Estimates from a network trained on simulations for real and hypothetical materials (not calculations).

K₂Fe₁₄As₆O₃₁ in Pmc2₁ / ML-r2SCAN+U / logarithmic derivative of the magnetic moment with respect to volume 0.1
BaCa₁₀Y₂Al₄Zn₆ in P3̄1m / ML-r2SCAN / highest plasma frequency ωp in any direction 2.2 eV
ordered W₀.₅Mo₀.₅Cr in P4/mmm / ML-r2SCAN / imaginary part of the interband dielectric function at 1.5 eV 37
Ba₄ZrN₄ in P1̄ / ML-r2SCAN + SOC / energy separation of the spin-split conduction bands 0 meV